1. R-3m RbHoS2(0001) on Fm-3m MgO(100): ML-r2SCAN+rVV10 with HSE06 band edges (remark: 4f levels left out) valence band offset (RbHoS$_{2}$ relative to MgO) 4.11 eV
2. Ba$_{5}$Nb$_{2}$N$_{7}$ [P$\bar{1}$], (010) facet, from the bulk band edges: ML-HSE06 valence band maximum below the vacuum level 2.21 eV